A fitted model's guesses

ML-DFT-r2SCAN run on ScV2O4 (I41/amd) finished: absolute DOS spin polarization at E_F = 0.9 %